Approximate values from a learned model for real and hypothetical materials (not calculations):

With ML-HSEsol, we obtain for ordered Cs<sub>0.25</sub>Na<sub>1.75</sub>CaGeTe<sub>4</sub> (I-4) a total magnetic moment per atom of 0.000 μB/atom.